Estimates, from a fitted model

# ML-estimated volume per atom [Å³ per atom]
BeFeBO4 = 8.85
rhombohedral Eu2NI (R-3m) = 26.6
GdTaRu2O8 = 11.74
ZnRbO2 = 16.89
Ba3Y2S3O7 = 18.39
Tl2Re3S6 = 21.5
CuPdAs2O7 = 13.12
Pd5C3 = 12.15
RbIn5Se8 = 29.7
CuAl0.9Ga0.1Se2 = 21.6
AsH3SCl6 = 21.7
Cd5P8W2O28 = 12.86
FeSb = 17.70
Y7Ta2Cl12N = 24.2
Sr2TiPtO6 = 12.08
K2W3SeO12 = 14.81